Surrogate-model predictions

LaH2(111) covered by TaSe3(001) was studied in ML-estimated r²SCAN+rVV10, where its work of separation (WoS) equals 1.86 J m⁻².
Ti5Se4(110) covered by W2C(010) was studied in ML-estimated r²SCAN+rVV10, where its work of separation (WoS) equals 2.7 J m⁻².
VFeSb(110) covered by AgCuS(010) was studied in ML-estimated r²SCAN+rVV10, where its work of separation (WoS) equals 2.03 J m⁻².
Within ML-estimated r²SCAN+rVV10, VIr3(110) covered by TiRe(100) is found to have a work of separation (WoS) of 5.65 J m⁻².
C2/c Ta6S(100) on P-3m1 MgBe2N2(0001) was studied in ML-estimated r²SCAN+rVV10 (remark: this method failed a lab check: work of separation), where its work of separation (WoS) equals 1.92 J m⁻².
Within ML-estimated r²SCAN+rVV10, K2Te(111) covered by PdHg(110) (remark: this method failed a lab check: work of separation) is found to have a work of separation (WoS) of 0.4 J m⁻².
PdCoO2(0001) covered by TmIn3(100) was studied in ML-estimated r²SCAN+rVV10, where its work of separation (WoS) equals 4.27 J m⁻².
Within ML-estimated r²SCAN+rVV10, SnO2-terminated BaSnO3(001) covered by Pb(111) (remark: this method failed a lab check: a work of adhesion's change between two substrates) is found to have an interfacial cleavage energy of 0.95 J m⁻².
Within ML-estimated r²SCAN+rVV10, TaB(101) covered by Sc(0001) (remark: this method has passed no lab check, and failed one on pairs that react) is found to have an interfacial cleavage energy of 3.69 J m⁻².
Sr2Nb5O9(001) covered by PtGe2(110) was studied in ML-estimated r²SCAN+rVV10, where its work of separation (WoS) equals 1.22 J m⁻².
LaPd3(100) covered by HoTl(100) was studied in ML-estimated r²SCAN+rVV10, where its work of separation (WoS) equals 3.64 J m⁻².
MgBr2(0001) covered by InTe(111) was studied in ML-estimated r²SCAN+rVV10 (remark: this method failed a lab check: work of separation), where its work of separation (WoS) equals 0.2 J m⁻².